Mo3Au on amorphous Al2O3
functional: ML-r2SCAN
remark: a learned potential made the glass
ideal work of separation with unrelaxed surfaces: 1.35 J/m^2

crystalline HfVN2 deposited on amorphous HfO2
functional: ML-r2SCAN
remark: a learned potential made the glass
ideal work of separation with unrelaxed surfaces: 2.41 J/m^2

Ca3Ru deposited on amorphous ZrO2, with 2 interfacial O atoms per nm²
functional: ML-r2SCAN
remark: a learned potential made the glass
ideal work of separation with unrelaxed surfaces: 3.39 J/m^2

GaPt deposited on amorphous HfO2
functional: ML-r2SCAN
remark: a learned potential made the glass
ideal work of separation with unrelaxed surfaces: 1.25 J/m^2